{"compound": "Sn2O(SO4)", "space_group": "P-421c", "system": "Li on Sn's site", "method": "ML-r2SCAN with HSE06 band edges", "remark": "further charges may be stable", "transition level ε(0/1-) measured from the VBM [eV]": 1.25}
{"compound": "KRbMgZnH4F2", "space_group": "C2/c", "system": "F vacancy", "method": "ML-PBE0", "remark": "further charges may be stable", "transition level ε(0/1-) measured from the VBM [eV]": 4.82}